# Properties predicted by machine learning for materials that may not exist

## Sr3Mg2Ga4 (#12)
ML-DFT (r2SCAN) results
remark: probably metallic, and in good metals electrons carry most of the heat
minimum lattice thermal conductivity: 0.557 W/(m K)